Estimates from a network trained on simulations for possibly hypothetical materials (not simulated directly):

Compound & Space group & System & Method & Result \\
\hline
MoN/diamond(001) interface & - & - & ML-r²SCAN & interface energy 0.99 J/m² \\
SrCu2(AsO4)2 & I41cd & neutral O vacancy, O-rich & ML-r2SCAN+U & formation energy 1.97 eV \\